formula; space group; system; method; remark; result
cadmium mercury sulfide CdHg2S3; Cc; (010) surface; ML-r2SCAN+rVV10; -; γ_surf 0.4 J m-2
Zr2InN(0001) (P63/mmc)/magnesium oxide (100) (Fm-3m) interface; -; -; ML-r2SCAN+rVV10; this method failed a lab check; work of separation per unit area 0.9 J m-2
strontium lead selenide Sr2PbSe3; P42/m; -; ML-r2SCAN+rVV10; -; conduction-band effective mass 0.4 mₑ
non-crystalline Ta16.1La14.1Sc3.4O66.4; -; -; ML-DFT-r2SCAN; a learned potential made the glass; static k value 21
ZrMo2(110) (Fd-3m)/tin dioxide (110) (P42/mnm); -; -; ML-r2SCAN+rVV10 with HSE06 band edges; this method failed a lab check; n-type barrier height -0.5 eV
Hf2NiCu3Au2; P3m1; -; ML-DFT-r2SCAN; -; estimated bandgap energy 0.0 eV
LiCaPO4 (lithium calcium phosphate); P61; -; ML-r2SCAN, quasi-harmonic to first order; -; r2SCAN-calculated average linear thermal expansivity at T = 300 K 13 ×10⁻⁶ K⁻¹
La3Tb3Mg12Ge2Rh4; P-62m; -; ML-DFT-r2SCAN; -; bulk modulus B 63 GPa
cadmium manganese neptunium oxide Cd2MnNpO6; R-3; -; ML-DFT-HSE06; -; estimated bandgap energy 1.8 eV
AgCuMgSiTe3Se; Pc; carriers: holes; ML-HSE06 with spin-orbit coupling where it matters, averaged at 300 K, over all directions; -; direction-averaged hole mass from HSE06 0.6 mₑ
amorphous Ir70Mg20Si10 oxide; -; -; ML-DFT-r2SCAN; a learned potential made the glass; static k value 13
amorphous Ta2Te5/4H-SiC; -; -; ML-r2SCAN with hybrid band edges; "a learned potential made the glass; this method failed a lab check"; electron injection barrier 0.5 eV
BaSr2Pd2 intermetallic; P4/mbm; (201) surface; ML-DFT-r2SCAN; -; γ_surf 0.5 J m-2
zinc palladium oxide ZnPdO3; R-3; -; ML-DFT-HSE06; -; electronic dielectric constant 7.0
potassium cadmium nickel fluoride K3CdNi2F9; P-3m1; -; ML-r2SCAN+U; -; ΔHf -2.7 eV per atom
lead gallium sulfide PbGa2S4; Fddd; -; ML-DFT-r2SCAN; -; conduction-band effective mass 0.8 mₑ
strontium rhodium palladium germanide SrRhPdGe2; I-4m2; -; ML-DFT-r2SCAN; -; bare plasma frequency ωpl 4.3 eV
C12F13O9Rb; P-1; -; ML-r2SCAN+rVV10; -; conduction-band effective mass 9 mₑ
cesium cerium chromium oxide CsCeCr2O8; C2/m; -; ML-r2SCAN+U; -; ΔHf -2.4 eV per atom
non-crystalline Ta11.91Si9.72Ti8.78Zr0.94O68.65; -; -; ML-r2SCAN with HSE06's shift; "a learned potential made the glass; this method failed a lab check"; estimated Tauc optical gap 4.5 eV
barium silver germanide BaAgGe; P63/mmc; (0001) surface; ML-DFT-r2SCAN; -; γ_surf 0.8 J m-2
Cu2SO; P21/m; -; ML-DFT-r2SCAN; -; orientation-averaged linear expansion coefficient α(300 K) 12 ×10⁻⁶ K⁻¹
calcium aluminum nitride Ca3AlN3; P21/c; Cr-for-Al substitution (CrAl); ML-r2SCAN with HSE06 band edges; further charges may be stable; (+/0) defect level above the top of the valence band 2.4 eV
Ga0.875Al0.125As/zinc selenide heterostructure grown on In0.125Ga0.875As(110); -; -; ML-HSE06 with spin–orbit coupling; this method failed a lab check; VBO (Al0.125Ga0.875As relative to ZnSe) 0.9 eV